- Cu2La2O5 (Pna21), Cu and La on each other's sites, charge: 0: ML-r2SCAN energy required to interchange two atoms on nearby lattice sites 2.5 eV
- Co3SnSi (P-6m2, no. 187), Sn–Co antisite pair, charge: 0: ML-r2SCAN energy required to interchange two atoms on nearby lattice sites 2.3 eV
- Zr4PSe5 (C2/m), P and Se on each other's sites, charge: 0: ML-r2SCAN energy required to interchange two atoms on nearby lattice sites 1.2 eV
- FrBiO3 (R-3), Bi and Fr on each other's sites, charge: 0: ML-r2SCAN energy required to interchange two atoms on nearby lattice sites 3.8 eV
- Zn9Ga2Al (P4/mmm), Ga and Al on each other's sites, charge: 0: ML-r2SCAN energy required to interchange two atoms on nearby lattice sites -0.1 eV
- TiMn3 (Pbcm), Mn and Ti on each other's sites, charge: 0: ML-r2SCAN energy required to interchange two atoms on nearby lattice sites 0.7 eV
- Ca2AuZn4Ga3 (P-4m2), Ga and Zn on each other's sites, charge: 0: ML-r2SCAN energy required to interchange two atoms on nearby lattice sites -0.1 eV
- Sr4PdTl3 (P4/mmm, no. 123), Pd–Tl antisite pair, charge: 0: ML-r2SCAN energy required to interchange two atoms on nearby lattice sites 0.5 eV
- Ca13Mn7Ni7 (P4/mnc, no. 128), Ni–Ca antisite pair, charge: 0: ML-r2SCAN energy required to interchange two atoms on nearby lattice sites 2.0 eV
- Ru2GaSn (Fm-3m, no. 225), Sn–Ga antisite pair, charge: 0: ML-r2SCAN energy required to interchange two atoms on nearby lattice sites 0.3 eV
- NbCrI (Pm-3m, no. 221), Cr–Nb antisite pair, charge: 0: ML-r2SCAN energy required to interchange two atoms on nearby lattice sites 1.3 eV
- Pb2AlOsO6 (Fm-3m, no. 225), Pb–Al antisite pair, charge: 0: ML-r2SCAN energy required to interchange two atoms on nearby lattice sites 3.3 eV
- CaZrN2 (I-42d, no. 122), Ca–Zr antisite pair, charge: 0: ML-r2SCAN energy required to interchange two atoms on nearby lattice sites 1.9 eV
- LaPd2Bi2 (I4/mmm, no. 139), Pd–Bi antisite pair, charge: 0: ML-r2SCAN energy required to interchange two atoms on nearby lattice sites 1.7 eV
- CsBSe2 (C2/c, no. 15), B–Se antisite pair, charge: 0: ML-r2SCAN energy required to interchange two atoms on nearby lattice sites 5.4 eV
- TaSn2 (I4/mcm, no. 140), Ta–Sn antisite pair, charge: 0: ML-r2SCAN energy required to interchange two atoms on nearby lattice sites 2.7 eV
- Nb4Co2Mo (Fd-3m, no. 227), Co–Nb antisite pair, charge: 0: ML-r2SCAN energy required to interchange two atoms on nearby lattice sites 0.9 eV
- BaCo2NiSnAu3 (R-3m, no. 166), Co–Ni antisite pair, charge: 0: ML-r2SCAN energy required to interchange two atoms on nearby lattice sites 0.1 eV
- NiAuSn (I4/mmm, no. 139), Au–Ni antisite pair, charge: 0: ML-r2SCAN energy required to interchange two atoms on nearby lattice sites 0.7 eV
- CSe2 (I-42d), C and Se on each other's sites, charge: 0: ML-r2SCAN+rVV10 energy required to interchange two atoms on nearby lattice sites 4.0 eV
- V2MnRh (P4/mmm, no. 123), Mn–Rh antisite pair, charge: 0: ML-r2SCAN energy required to interchange two atoms on nearby lattice sites 0.2 eV
- Au3AsS4 (I-42m), As and Au on each other's sites, charge: 0: ML-r2SCAN energy required to interchange two atoms on nearby lattice sites 0.8 eV
- ZnIn4Si3P5N17 (P212121), Zn and P on each other's sites, charge: 0: ML-r2SCAN energy required to interchange two atoms on nearby lattice sites 3.2 eV
- MoTa (Pmma, no. 51), Mo–Ta antisite pair, charge: 0: ML-r2SCAN energy required to interchange two atoms on nearby lattice sites 0.2 eV